Estimated by a model fitted to DFT

{"formula": "beta-Si3N4", "sg": "P63/m", "case": "single K interstitial and the H_i defect side by side", "xc": "ML-HSE06", "remark": "shallow levels aren't counted", "E(+2/0) − E_VBM [eV]": 2.47}
{"formula": "3C-SiC", "case": "Mn interstitial in the 0 charge state", "xc": "ML-estimated r2SCAN", "migration enthalpy [eV]": 2.42}
{"formula": "rutile SnO2", "case": "single N interstitial with the Cr interstitial as its nearest neighbour", "xc": "ML-HSE06", "binding energy (positive if they attract) (Cr_i(+2) + N_i(0) → Cr_i–N_i(+2)) [eV]": 1.67}
{"formula": "zinc-blende InP", "case": "interstitial chromium paired with a chromium atom at an interstitial site", "xc": "ML-estimated HSE06", "remark": "shallow levels aren't counted", "thermodynamic charge transition level (+2/+1) from the valence band [eV]": 0.73}
{"formula": "wurtzite BeO", "case": "Si on Be's site next to interstitial Na", "xc": "surrogate HSE06", "stabilization energy of the pair in Si_Be(0) + Na_i(+1) → Si_Be–Na_i(+1) [eV]": 0.57}
{"formula": "C", "sg": "Fd-3m", "case": "O_C-Li_i complex", "xc": "ML-predicted HSE06", "remark": "shallow levels aren't counted", "E(+2/+1) − E_VBM [eV]": 0.21}
{"formula": "HfZrO4", "sg": "Pc", "case": "Se_O-Zn_Zr pair, an ordered alloy", "xc": "estimated HSE06", "remark": "shallow levels aren't counted", "location of ε(0/-2) above the valence band edge [eV]": 2.37}
{"formula": "B4 ZnO", "case": "complex of an extra, interstitial H atom and an extra, interstitial Zn atom", "xc": "ML-predicted HSE06", "remark": "shallow levels aren't counted", "ε(+3/+1) above the valence band maximum [eV]": 2.21}
{"formula": "hexagonal La2O3", "sg": "P-3m1", "case": "Re_La-Zr_La complex", "xc": "ML-estimated HSE06", "remark": "shallow levels aren't counted", "-1/-2 level relative to the VBM [eV]": 4.7}
{"formula": "ferroelectric orthorhombic HfO2", "case": "Li on Hf's site next to interstitial K", "xc": "ML-HSE06", "binding energy (positive if they attract) (between neutral defects) [eV]": 5.92}
{"formula": "α-quartz SiO2", "sg": "P3221", "case": "nearest-neighbour pair of the V_O defect and one Sn atom in place of a host Si atom", "xc": "ML-HSE06", "remark": "shallow levels aren't counted", "location of ε(0/-1) above the valence band edge [eV]": 6.23}
{"formula": "2H-WSe2", "case": "Re on W's site next to interstitial Mn", "xc": "ML-HSE06", "remark": "shallow levels aren't counted", "energy of the +3/+2 transition above the valence band top [eV]": 0.1}
{"formula": "α-Ge", "case": "N_Ge-Li_i pair", "xc": "estimated HSE06", "binding energy (positive if they attract) (between neutral defects) [eV]": 1.35}
{"formula": "silicon", "case": "Na_i interstitial beside Zn at a Si site", "xc": "surrogate HSE06", "binding energy of the -1 complex [eV]": 1.12}
{"formula": "2H-MoS2", "sg": "P63/mmc", "case": "complex of an As_Mo substitution and Zn on the Mo site", "xc": "estimated HSE06", "pair binding energy (As_Mo(-1) + Zn_Mo(-2) → As_Mo–Zn_Mo(-3)) [eV]": -0.34}
{"formula": "Sc2O3", "case": "Br in interstitial configuration with charge +1, bixbyite", "xc": "estimated r2SCAN", "migration barrier [eV]": 1.53}